Estimated by a model fitted to DFT

estimated HSE06 predicts that Au on C's site next to interstitial O in diamond has a defect-pair binding energy for Au_C(-2) + O_i(0) → Au_C–O_i(-2) of 2.03 eV. surrogate HSE06 gives a nearest-neighbor pair of Ta on the Si site and a P atom occupying a Si site in β-Si3N4 [P63/m] (remark: shallow levels aren't counted) a position of the +2/0 level above the VBM of 2.93 eV.